Estimates from a network trained on simulations for known or invented materials

ML-r²SCAN run on Ca2LaS3 [P-3m1] finished: resistivity times mean free path along worst axis = 172 ×10⁻¹⁶ Ω m²
ML-r²SCAN run on orthorhombic CaFeTi4 [Amm2] finished: resistivity times mean free path along worst axis = 50 ×10⁻¹⁶ Ω m²
ML-r²SCAN run on tetragonal Pt4Cu5Ge [P4/mmm] finished: resistivity times mean free path along worst axis = 15 ×10⁻¹⁶ Ω m²
ML-r²SCAN run on monoclinic Sr2Ge3Sn2 [C2/m] finished: resistivity times mean free path along worst axis = 64 ×10⁻¹⁶ Ω m²
ML-r²SCAN run on trigonal Y11PCSe2S [P-3] finished: resistivity times mean free path along worst axis = 52 ×10⁻¹⁶ Ω m²
ML-r²SCAN run on trigonal Cr4Os3V2 [P-3m1] finished: resistivity times mean free path along worst axis = 22 ×10⁻¹⁶ Ω m²
ML-r²SCAN run on tetragonal Ga4Nb2Dy [I4/mmm] finished: resistivity times mean free path along worst axis = 22 ×10⁻¹⁶ Ω m²
ML-r²SCAN run on monoclinic Pd5AgCu5Ga2Mg [P2/m] finished: resistivity times mean free path along worst axis = 16 ×10⁻¹⁶ Ω m²
ML-r²SCAN run on tetragonal Y6Si2SeS3 [P4/n] finished: resistivity times mean free path along worst axis = 26 ×10⁻¹⁶ Ω m²
ML-r²SCAN run on tetragonal GaIn5ZnGe4 [P42/mnm] finished: resistivity times mean free path along worst axis = 18 ×10⁻¹⁶ Ω m²
ML-r²SCAN run on rhombohedral BiAuPd6Ba2 [R-3] finished: resistivity times mean free path along worst axis = 83 ×10⁻¹⁶ Ω m²
ML-r²SCAN run on tetragonal MnW3Nb4 [P4/mmm] finished: resistivity times mean free path along worst axis = 18 ×10⁻¹⁶ Ω m²
ML-r²SCAN run on tetragonal Rh20Zn5Mn2Y5 [P4/nmm] finished: resistivity times mean free path along worst axis = 34 ×10⁻¹⁶ Ω m²
ML-r²SCAN run on tetragonal Mn4CrV3 [P4/mmm] finished: resistivity times mean free path along worst axis = 15 ×10⁻¹⁶ Ω m²
ML-r²SCAN run on tetragonal Bi4PdV2 [I4mm] finished: resistivity times mean free path along worst axis = 53 ×10⁻¹⁶ Ω m²
ML-r²SCAN run on tetragonal Co2Y10Ca5Li3H5 [P4/mmm] finished: resistivity times mean free path along worst axis = 72 ×10⁻¹⁶ Ω m²
ML-r²SCAN run on tetragonal AgPd3Ca2As4 [P-4m2] finished: resistivity times mean free path along worst axis = 31 ×10⁻¹⁶ Ω m²
ML-r²SCAN run on monoclinic RhTi2Ge2 [C2/m] finished: resistivity times mean free path along worst axis = 27 ×10⁻¹⁶ Ω m²
ML-r²SCAN run on rhombohedral zirconium carbosulfide [R3m] finished: resistivity times mean free path along worst axis = 145 ×10⁻¹⁶ Ω m²
ML-r²SCAN run on trigonal Cu3Zr2Ca [P-3m1] finished: resistivity times mean free path along worst axis = 31 ×10⁻¹⁶ Ω m²
ML-r²SCAN run on tetragonal AuPd4Sc5 [P4/mmm] finished: resistivity times mean free path along worst axis = 10 ×10⁻¹⁶ Ω m²
ML-r²SCAN run on monoclinic Ga2PdNi2 [C2/m] finished: resistivity times mean free path along worst axis = 12 ×10⁻¹⁶ Ω m²
ML-r²SCAN run on La15Y8Ge12Au35 [Fmmm] finished: resistivity times mean free path along worst axis = 50 ×10⁻¹⁶ Ω m²
ML-r²SCAN run on monoclinic ZnIrPr2 [P21/m] finished: resistivity times mean free path along worst axis = 22 ×10⁻¹⁶ Ω m²